Estimates for ideal, clean interfaces

Q: What does ML-estimated r2SCAN+rVV10 give for Zr5Te4 (110) [I4/m] on SrHg (100) [Pm-3m]?
A: The work of interfacial separation is 1.05 J m⁻².

Q: What does ML-estimated r2SCAN+rVV10 give for R-3m PtCoO2(01-12) on I4/mcm Pt3Ge(211)?
A: The work of interfacial separation is 2.09 J m⁻².

Q: What does ML-estimated r2SCAN+rVV10 give for osmium (0001) [P63/mmc] on lead (100) [Fm-3m]?
A: The work of interfacial separation is 2.4 J m⁻².

Task: estimate the ML-estimated r2SCAN+rVV10 result for Bi2GeTe4 (0001) [R-3m] on RbNdS2 (0001) [R-3m].
Answer: work of interfacial separation 0.28 J m⁻²

Q: What does ML-estimated r2SCAN+rVV10 give for P63/m Si3N4(10-10) on F-43m BAs(110)?
A: The work of interfacial separation is 1.62 J m⁻².

Q: What does ML-estimated r2SCAN+rVV10 give for Pm-3n W(110) on Pm-3m HoHg(100)?
A: The work of interfacial separation is 3.7 J m⁻².

Task: estimate the ML-estimated r2SCAN+rVV10 result for HoRh (111) [Pm-3m] on nickel (111) [Fm-3m].
Answer: work of interfacial separation 3.45 J m⁻²

Q: What does ML-estimated r2SCAN+rVV10 give for Pm-3m LuPd(110) on I4/mcm TiSb2(112)?
A: The work of interfacial separation is 2.16 J m⁻².

Q: What does ML-estimated r2SCAN+rVV10 give for cobalt (110) [Fm-3m] on aluminum (110) [Fm-3m]?
A: The work of interfacial separation is 4.12 J m⁻².

Task: estimate the ML-estimated r2SCAN+rVV10 result for α-MoB-structured molybdenum monoboride (112) covered by lead (001) (remark: this method has passed no lab check, and failed one on pairs that react).
Answer: work of separation (WoS) 1.71 J m⁻²

Task: estimate the ML-estimated r2SCAN+rVV10 result for Pnma YCuS2(101) on R-3m RbTmS2(10-11).
Answer: work of interfacial separation 0.72 J m⁻²

Q: What does ML-estimated r2SCAN+rVV10 give for titanium aluminide (001) [P4/mmm] on HZO (001) [P-1] [baddeleyite (001)] (remark: this method failed a lab check: work of separation)?
A: The work of interfacial separation is 2.86 J m⁻².